# A fitted model's guesses (not first-principles results)

[ML-r2SCAN+rVV10] a-HfO2–Al2O3 (93 mol% HfO2, 7 mol% Al2O3) (remark: a learned potential made the glass): density = 8.92 g/cm³